Predictions of a model fitted to DFT for possibly hypothetical materials (not calculations):

- La10Ge3Se7 in C2/m: ML-r²SCAN+rVV10 E_f -1.9 eV atom⁻¹
- BaScMn3Sn2Bi9O24 in P1: ML-r²SCAN+U E_f -1.8 eV atom⁻¹
- CoNi4IrRh2 in Ama2: ML-r2SCAN predicted energy gap 0.0 eV
- AlAs/In0.375Ga0.625As0.5625P0.4375 heterojunction, pseudomorphic on In0.1875Ga0.8125P(001): ML-HSE06+SOC (remark: this method failed a lab check) band offset VBM(AlAs) − VBM(In0.375Ga0.625As0.5625P0.4375) -0.5 eV
- Na6IrZn2(0001) surface in R-3m: ML-r2SCAN work function 2.6 eV
- Fe8Cu7AgPt16 in Pmmm: ML-r2SCAN plasma frequency 5.0 eV
- Hf3Zn2Ge3O14 in Immm: ML-GW (G0W0 from r²SCAN) predicted energy gap 5.1 eV
- Fr2NaFeCoAgF10 in P2_1: ML-r²SCAN+U and HSE06 static k value 8
- Sm4Mn5As6O20 in P-1: ML-r²SCAN+U and HSE06 static k value 11
- Fr2AgBiI6 in Pm: ML-r²SCAN+rVV10 (remark: without LO-TO splitting) highest-frequency Γ mode without LO–TO splitting 139 cm⁻¹
- Sr5Ca2Hf7(CoO3)14 in R3: ML-PBE0 predicted energy gap 4.3 eV
- LaCdAl in C2/m: ML-r2SCAN plasma frequency 2.5 eV
- C14H22N2Sn in Cmcm: ML-r²SCAN+rVV10 predicted energy gap 2.6 eV
- Bi(0001) on MgF2(101) (rutile structure): ML-r²SCAN+rVV10 with HSE06 band edges Schottky barrier height for electrons 3.1 eV
- Ni2Si/AlGaN2 (10-10): ML-r²SCAN with HSE06 band edges (remark: this method failed a lab check) Schottky barrier height for electrons 1.8 eV
- 2L-NbNi2Te3: ML-r²SCAN+rVV10 (remark: this method failed a lab check) work of separation 0.36 J m⁻²